- Fm-3m VN(100) on Fm-3m NaCl(100): ML-r²SCAN+rVV10 (remark: this method failed a lab check) work of separation 0.4 J/m²
- Gd2CoGa8 intermetallic (P4/mmm, No. 123): ML-r2SCAN meta-GGA plasma frequency 4.3 eV
- La2BaZnO5 (Cmc21), (100) surface, from the bulk band edges: ML-HSE06 hybrid DFT ionization potential 4.8 eV
- MnFeY intermetallic (I4mm, No. 107), (110) slab: ML-r2SCAN meta-GGA adsorption energy of F by r2SCAN -2.7 eV
- actinium scandium aluminum oxide Ac2ScAlO (P4/mmm, No. 123), (110) slab: ML-r2SCAN meta-GGA surface energy 0.9 J/m²
- Sc2Si2O7(110) covered by TiN(001): ML-r²SCAN+rVV10 (remark: this method failed a lab check) work of separation 1.0 J/m²
- BaF2(111) covered by Ta(110): ML-r²SCAN+rVV10 with HSE06 band edges electron barrier 2.4 eV
- V3Si(100) [Pm-3n]/Nb(110) [Im-3m] junction: ML-r²SCAN+rVV10 (remark: this method failed a lab check) work of separation 4.4 J/m²
- Pt (platinum), isolated V solute atom: ML-r2SCAN meta-GGA heat of solution from its element -2.6 eV
- Au(Tl) alloy at 650 K: ML-r2SCAN meta-GGA free energy of segregation to grain boundaries -0.4 eV
- NaAl4Mo3Re4Au27 (Pmc21), (100) surface: ML-r2SCAN meta-GGA surface energy 1.1 J/m²
- Si6H6CaCl2N2O (Pc, No. 7): ML-r²SCAN and r²SCAN+rVV10 static dielectric constant 5.5